Surrogate-model predictions (not simulated directly):

formula & symmetry & method & ε″(633 nm) \\
\hline
NbV$_5$Mo$_6$ intermetallic & Immm & ML-DFT-r2SCAN & 27.8 \\
Sr$_4$In$_3$Zn$_4$ intermetallic & C2/m & ML-DFT-r2SCAN & 13.2 \\
Mn$_2$WNi intermetallic & Fm-3m & ML-DFT-r2SCAN & 30.2 \\
W$_2$MoReC$_4$ (tungsten molybdenum rhenium carbide) & Fddd & ML-DFT-r2SCAN & 22.3 \\
TiAl$_{15}$V$_2$Ir$_{12}$ intermetallic & P6$_3$/mmc & ML-DFT-r2SCAN & 18.6 \\
Ti4Ni2AlGe4 & C2/m & ML-DFT-r2SCAN & 20.5 \\
LaYMnRh intermetallic & Amm2 & ML-DFT-r2SCAN & 19.6 \\
Y4ZnGe & P4/mmm & ML-DFT-r2SCAN & 15.6 \\
HfNbC (hafnium niobium carbide) & P3m1 & ML-DFT-r2SCAN & 17.5 \\
Ti$_5$GaZr intermetallic & Imma & ML-DFT-r2SCAN & 23.2 \\
ZnY$_6$Te$_2$S$_3$ & C2/m & ML-DFT-r2SCAN & 8.9 \\
Sc6CoRu2 & I4/mmm & ML-DFT-r2SCAN & 17.2 \\
Ba$_2$Au$_3$Rh$_4$Bi intermetallic & P-4m2 & ML-DFT-r2SCAN & 17.3 \\
Sr3Y3Zn9Cd9Mo4 & C222 & ML-DFT-r2SCAN & 21.9 \\
BaSc2In5 & Immm & ML-DFT-r2SCAN & 22.5 \\
TaNb3Cr8 & P3m1 & ML-DFT-r2SCAN & 40.6 \\
Ba$_{12}$YAl$_3$ intermetallic & P4/mmm & ML-DFT-r2SCAN & 10.9 \\
La$_3$Sr$_3$Sn$_4$ intermetallic & Amm2 & ML-DFT-r2SCAN & 17.6 \\
Al6InGa & Cmcm & ML-DFT-r2SCAN & 26.7 \\
HfZn2In3Rh3 & R3m & ML-DFT-r2SCAN & 18.6 \\
LaNb$_2$Si (lanthanum niobium silicide) & P6$_3$/mmc & ML-DFT-r2SCAN & 23.1 \\
Sr6MgZn18Ag2 & Cm & ML-DFT-r2SCAN & 17.7 \\
Ba2SrMnPd2N2 & P4/mmm & ML-DFT-r2SCAN & 9.0 \\
KY16Sb8Au7 & Cm & ML-r²SCAN+rVV10 & 9.6 \\
FeIn$_6$Al$_5$ intermetallic & Immm & ML-DFT-r2SCAN & 35.1 \\
PrNiSn5 & #8 & ML-DFT-r2SCAN & 28.5 \\
Sr$_4$Pd$_3$Au intermetallic & Pmm2 & ML-DFT-r2SCAN & 12.5 \\
PrRe$_4$P$_2$ (praseodymium rhenium phosphide) & Cmmm & ML-DFT-r2SCAN & 16.4 \\
Zr4Ni5Ge & P4/mmm & ML-DFT-r2SCAN & 17.8 \\
MgTiNb$_2$ intermetallic & P4/mmm & ML-DFT-r2SCAN & 23.1 \\
SnAg$_2$CrSbS$_6$ & P3m1 & ML-r²SCAN+rVV10 & 5.8 \\
AuGaGe (gold gallium germanide) & Ima2 & ML-DFT-r2SCAN & 31.2 \\